Surrogate-model predictions

Crystal, Symmetry, Case, Method, Remark, Transition level above valence band (-1/-2) [eV]
HfO2, Pca21, W on Hf's site next to interstitial O, ML-HSE06, shallow levels aren't counted, 3.98